Values estimated by a neural network (not first-principles results).

ML-r²SCAN+rVV10 predicts that the (10-10) surface of Th3Te4 in P63/m has an E<sub>surf</sub> of 0.69 J/m².

ML-r²SCAN gives KSb<sub>5</sub>Se<sub>8</sub> in #8 (at 300 kelvin) a phonon thermal conductivity of the isotopically pure crystal of 0.51 W/(m·K).